Predictions of a model fitted to DFT for materials that may not exist

We ran ML-DFT (r2SCAN) on Sc(ZrO₃)F [P2₁] and found that its total IR intensity is 6073 km/mol.

We ran ML-r2SCAN+U and HSE06 on Zn₂VO₃(AsO₄) [Cm] and found that its electronic contribution to the polarizability is 15.1 Å³ per formula unit.